# ML estimates

ML-r²SCAN+rVV10 gives CuAsTeSe (space group #160) an atomization energy per atom with SOC of 3.0 eV/atom.

ML-r²SCAN+rVV10 predicts that Cd5Te4Se (space group R3m) has an atomization energy per atom with SOC of 2.4 eV/atom.

ML-r2SCAN predicts that Ce6Sn5PtS20 (space group P1) has an atomization energy per atom with SOC of 4.6 eV/atom.

ML-r²SCAN+rVV10 predicts that Ni₂PtSn₄ (space group #12) has an atomization energy per atom with SOC of 4.3 eV/atom.